Estimates, from a fitted model

ML-estimated bulk modulus [GPa]:
Zn3Al2Si3O12: 179
Ca0.9797Sr0.0303Sn1.01Fe0.01Ge0.98O5: 116
Rb3Fe10Bi3O21: 80
zirconium monoiodide (ZrI): 40.2
MgCdS2: 60
Na0.1K1.9CuF4: 39.2
LiTm2Zn3O6: 124
AuNbAlC: 178
BaNdInCuO5 (space group P4mm): 113
lead tellurate (PbTeO4): 78
AlP4S8: 15.2
bismuth diselenide (BiSe2): 34.5
Na2IrS3: 57
Au3P0.05Ge6.95: 92
Ba2SrTl2(CuO4)2: 108
Hf0.92B0.08 (space group P6_3/mmc): 115